Calculated results with some random noise added

{"formula": "β-Ga2O3", "case": "Hf occupying one Ga site in the first coordination shell of Al on the Ga sublattice", "xc": "approximate HSE06", "neutral-state association energy [eV]": -0.16}
{"formula": "diamond", "case": "As at a C site next to Sn replacing a C atom", "xc": "approximate HSE06", "remark": "As_C–Sn_C(0) may not be converged", "binding energy in the neutral charge state [eV]": -1.98}
{"formula": "diamond cubic Si", "sg": "Fd-3m", "case": "Bi at a site normally held by Si with P at a site normally held by Si as its nearest neighbour", "xc": "approximate HSE06", "transition level for +1/0 relative to the VBM [eV]": 0.62}
{"formula": "zircon, ZrSiO4", "case": "La_Zr substitutional defect in the first coordination shell of Al occupying one Si site", "xc": "approximate HSE06", "remark": "the host may rearrange around Al_Si–La_Zr(+1)", "+1/-1 level relative to the VBM [eV]": 1.18}
{"formula": "zinc-blende ZnTe", "case": "first-neighbour pair formed by a single Zn vacancy and a single Cl atom replacing Te", "xc": "approximate HSE06", "energy of the +1/0 transition below the conduction band bottom [eV]": 2.09}
{"formula": "rock-salt MgO", "case": "vacant magnesium site", "xc": "approximate HSE06", "charge transition level (+1/0) below the conduction band minimum [eV]": 6.27}
{"formula": "wurtzite AlN", "case": "Zr substituting for Al next to a missing Al atom", "xc": "approximate HSE06", "+2/+1 ionization level above the VBM [eV]": 0.09}
{"formula": "monoclinic HfO2", "sg": "P21/c", "case": "one Sn atom in place of a host Hf atom directly beside N substituting for O", "xc": "approximate HSE06", "+2/+1 ionization level above the VBM [eV]": 1.63}
{"formula": "rutile SnO2", "sg": "P42/mnm", "case": "Zn on Sn's site next to Zn on Sn's site", "xc": "approximate HSE06", "remark": "the host may rearrange around Zn_Sn–Zn_Sn(0); the host may rearrange around Zn_Sn–Zn_Sn(-1)", "transition level below conduction band (0/-1) [eV]": 1.64}
{"formula": "α-Al2O3", "case": "Ge-on-Al substitution directly beside the Zr_Al substitutional defect", "xc": "approximate HSE06", "binding energy (positive if they attract) (Ge_Al(-1) + Zr_Al(-1) → Ge_Al–Zr_Al(-2)) [eV]": 1.55}
{"formula": "zinc-blende CdTe", "case": "V_Te-V_Te complex", "xc": "approximate HSE06", "transition level above valence band (+4/+2) [eV]": 0.54}
{"formula": "cubic Y2O3", "case": "nitrogen on the oxygen site beside a F_O substitution", "xc": "approximate HSE06", "defect-pair binding energy for F_O(+1) + N_O(-1) → F_O–N_O(0) [eV]": 0.55}
{"formula": "wurtzite ZnO", "case": "nearest-neighbor pair of interstitial hydrogen and aluminum at a zinc site", "xc": "approximate HSE06", "neutral-state association energy [eV]": -0.66}
{"formula": "bixbyite In2O3", "case": "F_i-F_i complex", "xc": "approximate HSE06", "remark": "F_i–F_i can rearrange into a lower defect; F_i can rearrange into a lower defect", "pair binding energy (F_i(-1) + F_i(-1) → F_i–F_i(-2)) [eV]": -0.09}
{"formula": "CaF2", "sg": "Fm-3m", "case": "H_i-H_i pair", "xc": "approximate HSE06", "binding energy (positive if they attract) (H_i(+1) + H_i(+1) → H_i–H_i(+2)) [eV]": -0.2}
{"formula": "zinc-blende ZnS", "case": "Al at a site normally held by Zn and substitutional Al on the Zn site on neighbouring sites", "xc": "approximate HSE06", "stabilization energy of the pair in Al_Zn(+1) + Al_Zn(+1) → Al_Zn–Al_Zn(+2) [eV]": -0.69}
{"formula": "CuAu-I ordered InGaAs2", "case": "Be_Ga substitutional defect paired with Si occupying one Ga site at nearest-neighbour distance, an ordered alloy", "xc": "approximate HSE06", "remark": "Be_Ga–Si_Ga(0) can rearrange into a lower defect", "binding energy (Fermi level at the valence band's top) [eV]": 0.51}
{"formula": "hexagonal La2O3", "sg": "P-3m1", "case": "nearest-neighbor pair of Si at a La site and a Hf atom occupying a La site", "xc": "approximate HSE06", "remark": "the host may rearrange around Hf_La–Si_La(0); a level of Hf_La(0) may be missing", "binding energy with pair and constituents neutral [eV]": 0.99}
{"formula": "NiSi2", "sg": "Fm-3m", "case": "Ni-site Ti with an adjacent Ni vacancy, fluorite-type", "xc": "approximate r2SCAN", "remark": "In r2SCAN the search met a form with two or more host atoms on other elements' sites, 1.3 eV under the path's top; The r2SCAN search in 96 sites also met a path whose top is at only about 2.2 eV", "energy barrier for diffusion (excluding formation) (at least along [1 0 1]) [eV]": 2.82}
{"formula": "crystalline InGaZnO4, with Ga and Zn ordered in rows", "case": "complex of an Al atom occupying a Ga site and Mg at a Zn site", "xc": "approximate HSE06", "binding energy for E_F pinned at the valence band's top [eV]": -0.35}
{"formula": "rhombohedral YOF", "case": "Pt on interstitial sites carrying total charge 0", "xc": "approximate r2SCAN", "migration barrier (within the (0 0 1) plane) [eV]": 1.68}
{"formula": "WC-type TaN", "case": "Ta-site Mn with an adjacent Ta vacancy", "xc": "approximate r2SCAN", "migration enthalpy (within the (0 0 1) plane) [eV]": 3.07}
{"formula": "monoclinic ZrO2", "case": "N_O-H_i complex", "xc": "approximate HSE06", "remark": "N_O–H_i(+5) may not be converged", "thermodynamic charge transition level (+5/+2) from the valence band [eV]": 1.38}
{"formula": "4H-SiC", "sg": "P63mc", "case": "interstitial C beside Cl replacing a C atom", "xc": "approximate HSE06", "remark": "Cl_C–C_i(-1) has rearranged away from the named sites", "reaction energy gain for Cl_C(0) + C_i(-1) → Cl_C–C_i(-1) [eV]": 3.42}
{"formula": "wurtzite GaN", "case": "0 state of the Pd interstitial", "xc": "approximate r2SCAN", "migration enthalpy (within the (0 0 1) plane) [eV]": 0.03}
{"formula": "Hf0.5Zr0.5O2 in hafnia's polar orthorhombic form, with Hf and Zr in alternate (001) planes", "case": "lanthanum in place of one zirconium atom", "xc": "approximate HSE06", "remark": "the host may rearrange around La_Zr(+1); the host may rearrange around La_Zr(+2)", "transition level above valence band (+2/+1) [eV]": 0.41}
{"formula": "alpha-SnO", "case": "vacancy on the O sublattice in the first coordination shell of the Sn vacancy", "xc": "approximate HSE06", "binding energy (Fermi level at the valence band's top) [eV]": 1.56}
{"formula": "zinc-blende GaAs", "sg": "F-43m", "case": "Si atom occupying a Ga site beside As at a Ga site", "xc": "approximate HSE06", "transition level below conduction band (+3/+2) [eV]": 1.08}
{"formula": "Ti", "sg": "P63/mmc", "case": "migration of interstitial F, hcp", "xc": "approximate r2SCAN", "activation energy for migration (in all three dimensions) [eV]": 1.49}
{"formula": "hafnon, HfSiO4", "case": "La_Hf substitutional defect paired with La on the Hf sublattice at nearest-neighbour distance", "xc": "approximate HSE06", "reaction energy gain for La_Hf(-1) + La_Hf(0) → La_Hf–La_Hf(-1) [eV]": -0.01}
{"formula": "wurtzite BeO", "sg": "P63mc", "case": "interstitial H next to interstitial H", "xc": "approximate HSE06", "binding energy for H_i(-1) + H_i(-1) → H_i–H_i(-2) [eV]": -0.21}
{"formula": "BN", "sg": "F-43m", "case": "C atom occupying a B site beside substitutional C on the B sublattice", "xc": "approximate HSE06", "remark": "some electrons of C_B–C_B(-4) may be the host's own; C_B–C_B(-4) may not be converged", "energy of the 0/-4 transition above the valence band top [eV]": 5.35}